Estimated by a model fitted to DFT

formula & method & remark & work of separation [J/m²] \\
\hline
face-centered cubic Au(100)/cubic ThO$_2$(111) & surrogate r2SCAN+rVV10 & this method failed a lab check: work of separation & 0.83 \\
R-3c GaBO3(10-11) on I-42d CuGaSe2(101) & surrogate r2SCAN+rVV10 & - & 0.55 \\
orthorhombic HfSi$_2$(001)/tetragonal Ba$_4$As$_2$O(001) & surrogate r2SCAN+rVV10 & this method failed a lab check: work of separation & 0.92 \\
Zr-terminated ZrB$_2$(0001)/Co(0001) interface & surrogate r2SCAN+rVV10 & this method has passed no lab check, and failed one on pairs that react & 4.81 \\
Pnnm OsP2(001) on Immm CsS(010) & surrogate r2SCAN+rVV10 & - & 1.01 \\
P63/mmc Hf(0001) on Cmcm Pd3Te2(110) & surrogate r2SCAN+rVV10 & - & 3.77 \\
cubic FeRh(110)/hexagonal WC(10$\bar{1}$0) & surrogate r2SCAN+rVV10 & - & 4.2 \\
hexagonal Hf(10$\bar{1}$1)/hexagonal Tb(0001) & surrogate r2SCAN+rVV10 & - & 2.87 \\
cubic Pd$_{13}$Te$_3$(100)/cubic LaSe(100) & surrogate r2SCAN+rVV10 & - & 2.39 \\
hexagonal FeSn(10$\bar{1}$0)/hexagonal WSe$_2$(0001) & surrogate r2SCAN+rVV10 & this method failed a lab check: work of separation & 0.4 \\
hexagonal ScB$_2$(0001)/cubic ZrRh$_3$(111) & surrogate r2SCAN+rVV10 & - & 5.58 \\
CoSi$_2$(110)/Rh(111) interface & surrogate r2SCAN+rVV10 & this method has passed no lab check, and failed one on pairs that react & 4.64 \\
hexagonal Ta$_2$AlC(0001)/orthorhombic InS(101) & surrogate r2SCAN+rVV10 & this method failed a lab check: work of separation & 3.04 \\
CrB-type NiB(010)/hexagonal LaBr$_3$(11$\bar{2}$0) & surrogate r2SCAN+rVV10 & this method failed a lab check: work of separation & 0.34 \\
Fm-3m CaTe(100) on I-42m Cu2CdSnTe4(001) & surrogate r2SCAN+rVV10 & - & 0.63 \\
rhombohedral SrSn$_2$As$_2$(0001)/A15 W(100) & surrogate r2SCAN+rVV10 & - & 2.43 \\
3C-Ag(100)/tetragonal CoSn$_2$(100) & surrogate r2SCAN+rVV10 & - & 1.61 \\
YPO$_4$(100)/Hf(0001) interface & surrogate r2SCAN+rVV10 & this method failed a lab check: a work of adhesion's change between two substrates & 1.48 \\
cubic NdB$_6$(111)/orthorhombic Ca$_2$Ge(100) & surrogate r2SCAN+rVV10 & this method failed a lab check: work of separation & 0.97 \\
tetragonal Hf$_2$Ge(112)/monoclinic ZnSiO$_3$(100) & surrogate r2SCAN+rVV10 & this method failed a lab check: work of separation & 2.79 \\
orthorhombic Cs$_2$P$_3$(100)/orthorhombic Rh$_2$O$_3$(001) & surrogate r2SCAN+rVV10 & - & 1.07 \\
hexagonal Ti(0001)/tetragonal Sn(101) & surrogate r2SCAN+rVV10 & - & 2.9 \\
cubic FeCo(110)/pyrochlore-type La$_2$Zr$_2$O$_7$(110) & surrogate r2SCAN+rVV10 & this method failed a lab check: work of separation & 0.9 \\
tetragonal Ba$_4$Sb$_2$O(101)/cubic Ar(111) & surrogate r2SCAN+rVV10 & - & 0.13 \\
tetragonal CoPt(001)/cubic Ca$_3$SnO(100) & surrogate r2SCAN+rVV10 & this method failed a lab check: work of separation & 1.41 \\
tetragonal Hf$_3$Si$_2$(111)/orthorhombic Ir$_2$Si(100) & surrogate r2SCAN+rVV10 & - & 5.13 \\
Pm-3m Sc3InN(100) on Fm-3m Al(100) & surrogate r2SCAN+rVV10 & - & 2.35 \\
orthorhombic Nb$_2$C(100)/cubic PbS(100) & surrogate r2SCAN+rVV10 & this method failed a lab check: work of separation & 2.3 \\
rhombohedral B$_6$As(0001)/cubic ZrO$_2$(111) & surrogate r2SCAN+rVV10 & - & 2.4 \\
body-centered cubic Nb(111)/orthorhombic Nb$_2$B$_3$(010) & surrogate r2SCAN+rVV10 & - & 4.26 \\
Pm-3m TmTl(110) on P6/mmm SrAg5(11-21) & surrogate r2SCAN+rVV10 & - & 1.81 \\
B-terminated MoB$_2$(0001)/Zn(0001) interface & surrogate r2SCAN+rVV10 & this method has passed no lab check, and failed one on pairs that react & 1.65 \\